These calculated values have been blurred a little, so none is exact

Within approximate HSE06, a complex of a Ta_Hf substitution and zirconium on the hafnium site in polar orthorhombic HfO2 is found to have a (+1/0) level measured from the valence band maximum of 4.68 eV.